A fitted model's guesses for materials that may not exist (not simulated directly).

tetragonal Bi1 Sb2 Se6 Y1 in P4mm
functional: ML-r²SCAN shifted to the HSE06 gap with spin–orbit coupling
ideal solar cell efficiency for a 0.5 μm thick absorber with direct absorption only: 11.6 %

KRb3Li2CdBr8 in Fmmm
functional: ML-r²SCAN+rVV10 shifted to the HSE06 gap
ideal solar cell efficiency for a 0.5 μm thick absorber with direct absorption only: 0.0 %

rhombohedral Br4 F3 H1 Rb8 in R3̄m
functional: ML-r²SCAN+rVV10 shifted to the HSE06 gap
ideal solar cell efficiency for a 0.5 μm thick absorber with direct absorption only: 0.1 %

monoclinic Br2 C1 Nb1 in C2
functional: ML-r²SCAN+rVV10 shifted to the HSE06 gap
ideal solar cell efficiency for a 0.5 μm thick absorber with direct absorption only: 21.9 %

tetragonal Nb2 O6 Pt1 in P4₂/mnm
functional: ML-r²SCAN shifted to the HSE06 gap
ideal solar cell efficiency for a 0.5 μm thick absorber with direct absorption only: 20.0 %

MnRh2S4 in Pnma
functional: ML-r²SCAN shifted to the HSE06 gap
ideal solar cell efficiency for a 0.5 μm thick absorber with direct absorption only: 25.0 %

Ba2LaCu2GaO7 in Ima2
functional: ML-r²SCAN shifted to the HSE06 gap
ideal solar cell efficiency for a 0.5 μm thick absorber with direct absorption only: 3.3 %

orthorhombic P8 Si6 Sr3 in Pca2₁
functional: ML-r²SCAN shifted to the HSE06 gap
ideal solar cell efficiency for a 0.5 μm thick absorber with direct absorption only: 14.9 %

Na6CI8 in Fm-3m
functional: ML-r²SCAN+rVV10 shifted to the HSE06 gap
ideal solar cell efficiency for a 0.5 μm thick absorber with direct absorption only: 0.4 %

monoclinic C₂H₉Ag₂N₂S₃Sb in Pc
functional: ML-r²SCAN+rVV10 shifted to the HSE06 gap
ideal solar cell efficiency for a 0.5 μm thick absorber with direct absorption only: 2.7 %

Rb5Co2I4Br5 in P42/m
functional: ML-r²SCAN+U shifted to the HSE06 gap
ideal solar cell efficiency for a 0.5 μm thick absorber with direct absorption only: 0.5 %

Ca6Mg3GeBi3Sb2 in P2/c
functional: ML-r²SCAN+rVV10 shifted to the HSE06 gap
ideal solar cell efficiency for a 0.5 μm thick absorber with direct absorption only: 13.3 %

monoclinic C₁₀H₈Cl₄N₂Pt in Pc
functional: ML-r²SCAN+rVV10 shifted to the HSE06 gap
ideal solar cell efficiency for a 0.5 μm thick absorber with direct absorption only: 1.3 %

hexagonal Li1 Lu3 S7 Sn1 in P6₃
functional: ML-r²SCAN shifted to the HSE06 gap
ideal solar cell efficiency for a 0.5 μm thick absorber with direct absorption only: 4.5 %

FrPaTe2Au4S6 in P21
functional: ML-r²SCAN+rVV10 shifted to the HSE06 gap
ideal solar cell efficiency for a 0.5 μm thick absorber with direct absorption only: 18.0 %

orthorhombic La1 Mg2 N4 V1 in Pmn2₁
functional: ML-r²SCAN shifted to the HSE06 gap
ideal solar cell efficiency for a 0.5 μm thick absorber with direct absorption only: 1.2 %